Estimates from a network trained on simulations for real and hypothetical materials.

With ML-r2SCAN+rVV10, we obtain for amorphous Si48Al45Ni7 oxide (remark: a learned potential made the glass) a tensile modulus of 92 GPa.

Calculations on amorphous aluminum zirconium lithium silicon oxide (Zr/(Al+Zr+Li+Si) = 0.1, Li/(Al+Zr+Li+Si) = 0.07, Si/(Al+Zr+Li+Si) = 0.06) with ML-r2SCAN+rVV10 (remark: a learned potential made the glass) yield a tensile modulus of 143 GPa.